Surrogate-model predictions

Compound; Functional; Ideal work of separation [J/m2]
cubic TaC (100) deposited on tetragonal Hf2Si (101); estimated r2SCAN+rVV10; 3.2
tetragonal In (001) deposited on rhombohedral Bi (01-15); estimated r2SCAN+rVV10; 0.7